Rough figures, taken from calculations and perturbed at random

approximate HSE predicts that a tin-on-indium substitution paired with an indium vacancy in zinc-blende InP (F4̄3m, cubic) (remark: Sn_In–v_In(+1) can rearrange into a lower defect; Sn_In–v_In can rearrange into a lower defect; v_In(0) can rearrange into a lower defect; the host may rearrange around v_In(0); v_In can rearrange into a lower defect) has a binding energy (positive if they attract) (Sn_In(+1) + v_In(0) → Sn_In–v_In(+1)) of -0.45 eV.
approximate HSE predicts that P on Si's site next to interstitial C in 4H-SiC (P63mc) has a binding energy (positive if they attract) (Fermi level at the valence band's top) of -1.12 eV.
approximate HSE predicts that a carbon-on-oxygen substitution paired with a carbon-on-oxygen substitution in HfZrO₄ (Pc, monoclinic) (ordered alloy structure) (remark: a level of C_O–C_O may be missing) has a binding energy (positive if they attract) (C_O(-2) + C_O(-2) → C_O–C_O(-4)) of -1.02 eV.
approximate HSE gives a vacancy of O next to a vacancy of O in InGaZnO4 (P2/m) (an ordered alloy) a binding energy (positive if they attract) (v_O(0) + v_O(+2) → v_O–v_O(+2)) of 0.51 eV.
approximate HSE gives Cu on Zn's site next to a vacancy of O in wurtzite ZnO (P63mc) a binding energy (positive if they attract) (Fermi level at the conduction band's bottom) of 0.55 eV.
approximate HSE predicts that a gallium-on-silicon substitution paired with a gallium-on-silicon substitution in zinc-blende SiGe (ordered alloy structure) has a binding energy (positive if they attract) (Fermi level at the conduction band's bottom) of -0.12 eV.
approximate HSE gives N on O's site next to interstitial F in monoclinic HfO2 (P21/c) (remark: N_O–F_i(0) can rearrange into a lower defect; N_O–F_i can rearrange into a lower defect; F_i can rearrange into a lower defect) a binding energy (positive if they attract) (N_O(+1) + F_i(-1) → N_O–F_i(0)) of 1.4 eV.
approximate HSE gives a boron-on-silicon substitution paired with a zirconium-on-silicon substitution in alpha-quartz SiO₂ (P3₂21, trigonal) a binding energy (positive if they attract) (between neutral defects) of 0.37 eV.